Compound & Space group & System & Theory & Remark & Ionization potential (IP) [eV] \\
\hline
SnB2S4O16 & P-1 & (001) surface, from the bulk band edges & ML-r²SCAN+rVV10 & - & 8.43 \\
C6H7ClCoN2O3 & P21/c & (010) surface, from the bulk band edges & ML-DFT-HSE06 & - & 6.57 \\
FMnO$_{4}$P & P$\bar{1}$, triclinic & (30$\bar{2}$) slab, from the bulk band edges & ML-DFT-HSE06 & - & 9.26 \\
Be$_{15}$S$_{17}$V & P2$_{1}$2$_{1}$2, orthorhombic & (100) slab, from the bulk band edges & ML-DFT-HSE06 & - & 6.55 \\
Er2Si2O7 & C2/m & (101) surface, from the bulk band edges & ML-DFT-r2SCAN & 4f levels left out & 7.22 \\
C$_{16}$H$_{12}$Br$_{2}$N$_{4}$O$_{2}$ & P$\bar{1}$, triclinic & (120) slab, from the bulk band edges & ML-DFT-HSE06 & - & 6.19 \\
FO$_{3}$PPd & P2$_{1}$/c, monoclinic & (10$\bar{2}$) slab, from the bulk band edges & ML-DFT-HSE06 & - & 8.49 \\
K$_{2}$MoO$_{4}$ & C2/m, monoclinic & (100) slab, from the bulk band edges & ML-DFT-r2SCAN & - & 5.55 \\
BaTm2Si2O7F2 & P-1 & (010) surface, from the bulk band edges & ML-DFT-HSE06 & 4f levels left out & 7.64 \\
Rb3MgTiBr9 & P3m1 & (10-10) surface, from the bulk band edges & ML-DFT-HSE06 & - & 6.80 \\
Ga2SbP & I-42d & (110) surface, from the bulk band edges & ML-DFT-HSE06 & - & 5.15 \\
BiCd$_{2}$O$_{6}$V & Cmc2$_{1}$, orthorhombic & (010) slab, from the bulk band edges & ML-DFT-r2SCAN & - & 7.07 \\